# ML estimates for known or invented materials (not simulated directly)

Formula & Symmetry & Case & Theory & Remark & Result \\
\hline
YCuO$_2$(10-10) [P6$_3$/mmc] deposited on ZnO(11-20) [P6$_3$mc] & - & - & ML-r²SCAN+rVV10 & this method failed a lab check & interface separation energy 1.13 J m⁻² \\
crystalline WZr/a-Al$_2$O$_3$ gate stack, with 7 O/nm² at the interface & - & - & ML-r²SCAN & a learned potential made the glass & work per unit area to separate the interface without relaxation 2.47 J m⁻² \\
tantalum containing dissolved oxygen at 600 kelvin & - & - & ML-r²SCAN & - & grain boundary segregation free energy -1.38 eV \\
tetragonal Ga$_4$Pt$_3$Ca & P4/mmm, tetragonal & - & ML-r²SCAN & - & predicted VBM–CBM gap 0.00 eV \\
crystalline AlC/a-ZrO$_2$ gate stack, with 2 O/nm² at the interface & - & - & ML-r²SCAN & a learned potential made the glass; this method failed a lab check & eWF 3.60 eV \\
tetragonal In$_5$AgZr$_4$ & P4/mmm, tetragonal & - & ML-r²SCAN & - & ω$_p$ 4.22 eV \\
trigonal Ga$_3$Sr$_3$SbSi$_2$O$_{14}$ & P321, trigonal & bromine at an interstitial site & an ML model of the study of a defect (r²SCAN, against HSE06's band edges, with one trapped carrier's self-interaction removed) & further charges may be stable & defect formation energy at mid-gap under the most favorable growth conditions 4.23 eV \\
NbTi/a-HfO$_2$ gate stack & - & - & ML-r²SCAN & a learned potential made the glass & work per unit area to separate the interface without relaxation 3.72 J m⁻² \\
Pmmn Ag3Sn(100) on Amm2 BaTiO3(100) & - & - & ML-r²SCAN+rVV10 & this method failed a lab check & interface separation energy 0.83 J m⁻² \\
cubic MnZnP$_2$O$_7$ & P-43m, cubic & - & ML-r²SCAN+U & - & bulk modulus K 124 GPa \\
monoclinic CrTi$_3$C & C2, monoclinic & neutral chromium vacancy defect, Cr-rich & ML-r²SCAN & - & ΔE$_f$ 1.61 eV \\
bilayer of NbNi$_2$Te$_2$ & - & - & ML-r²SCAN+rVV10 & this method failed a lab check & separation work 0.376 J m⁻² \\